TeO3 (01-12) [R-3c]/Sr2SnS4 (010) [Ama2] interface by ML-r2SCAN+rVV10 with HSE06 band edges -> VBM of TeO3 relative to Sr2SnS4 -1.9 eV
BaHI (001) [P4/nmm]/LaFeO3 (001) [Pnma] interface, coincidence cell 2 by ML-r2SCAN+rVV10 with HSE06 band edges -> VBM of BaHI relative to LaFeO3 0.7 eV
Ta3N5 (001) [Cmcm]/InP (111)B [F-43m] interface, coincidence cell 2 by ML-r2SCAN+rVV10 with HSE06 band edges -> VBM of Ta3N5 relative to InP -0.8 eV
CuInO2 (01-12) [R-3m]/SnNb2O6 (100) [C2/c] interface by ML-r2SCAN+rVV10 with HSE06 band edges -> VBM of CuInO2 relative to SnNb2O6 0.2 eV